1. Rb8TaNb7O24 (R3, No. 146), tungsten-for-tantalum substitution (W(Ta)): ML-DD-RSH-CAM (remark: further charges may be stable) acceptor ionization energy (0/-) 4.82 eV